Compound & Symmetry & Case & Method & Ionization energy [eV] \\
\hline
AlK3O3 & P21/c & (010) surface plane, from the bulk band edges & ML-hybrid DFT (HSE06) & 3.65 \\
HgKF3 & Pm-3m & (210) surface plane, from the bulk band edges & ML-DFT (r2SCAN) & 5.72 \\
AlSc3O6 & R-3 & (11-20) surface plane, from the bulk band edges & ML-DFT (r2SCAN) & 5.58 \\
Cu6O10BN & Pmmn & (010) surface plane, from the bulk band edges & ML-hybrid DFT (HSE06) & 7.42 \\
YH2Cl & R-3m & (0001) surface plane, from the bulk band edges & ML-hybrid DFT (HSE06) & 5.53 \\
TlYS2 & R-3m & (0001) surface, from the bulk band edges & ML-hybrid DFT (HSE06) & 4.17 \\
Sr2NbS3N & Cmcm & (100) surface, from the bulk band edges & ML-hybrid DFT (HSE06) & 5.09 \\
Hf2Ca6BPO14 & P1 & (101) surface plane, from the bulk band edges & ML-DFT (r2SCAN) & 5.55 \\
BaZn2N2 & P-3m1 & (0001) surface, from the bulk band edges & ML-DFT (r2SCAN) & 3.16 \\
MgNi2TeO6 & P21/c & (010) surface, from the bulk band edges & ML-r²SCAN+U & 7.17 \\
RhCa2F8 & C2/m & (20-1) surface plane, from the bulk band edges & ML-DFT (r2SCAN) & 8.28 \\
LaTlTe2 & R-3m & (0001) surface plane, from the bulk band edges & ML-r²SCAN+rVV10 & 3.82 \\
Ag5YCa2S6 & C2/m & (010) surface plane, from the bulk band edges & ML-hybrid DFT (HSE06) & 5.48 \\
SnCaSr & Pnma & (001) surface plane, from the bulk band edges & ML-hybrid DFT (HSE06) & 2.64 \\
Fe2BiGdO6 & Pmn21 & (001) surface plane, from the bulk band edges & ML-hybrid DFT (HSE06) & 5.84 \\
NiSbAsO4 & Pbam & (010) surface plane, from the bulk band edges & ML-hybrid DFT (HSE06) & 6.64 \\